Nb5MoB12 (#191) by ML-r2SCAN -> shear elastic modulus 206 GPa
RbScYSbO6 (#5) by ML-r2SCAN -> shear elastic modulus 32.8 GPa
CoMn2Pt9 (P-3m1) by ML-r2SCAN -> shear elastic modulus 87 GPa
NiCoMo6S8 (#42) by ML-r2SCAN+rVV10 -> shear elastic modulus 50 GPa